Surrogate-model predictions

α-aluminium oxide in R-3c, substitutional iron impurity at the aluminum site adjacent to a substitutional boron impurity at the aluminum site (Fe<sub>Al</sub>–B<sub>Al</sub>); ML-predicted HSE06 (remark: shallow levels aren't counted); (1+/0) defect level above the top of the valence band 1.37 eV
indium gallium zinc oxide in P2/m, substitutional phosphorus impurity at the indium site adjacent to a substitutional sodium impurity at the indium site (P<sub>In</sub>–Na<sub>In</sub>), modeled as an ordered alloy; surrogate HSE06 (remark: shallow levels aren't counted); (2+/1+) defect level above the top of the valence band 0.19 eV